Neural-network predictions for known or invented materials (not calculations)

We ran ML-r2SCAN with HSE06 band edges on In_Bi in BiB3O6 [P2_1/c, monoclinic] (in the growth limit that most favours this defect) (remark: further charges may be stable) and found that its defect formation energy at mid-gap is 1.0 eV.
We ran ML-GW (G0W0 from r2SCAN) on Ra2PbUO6 [Fm-3m, cubic] and found that its estimated bandgap is 3.4 eV.
We ran ML-r2SCAN on amorphous MgSiOxNy (Mg:Si = 59:41, O:N = 91:9) (remark: a learned potential made the glass) and found that its formation energy is -2.7 eV per atom.
When TaRu on GaP(001) is calculated with ML-r2SCAN with HSE06 band edges (remark: this method failed a lab check), the n-type SBH is 1.1 eV.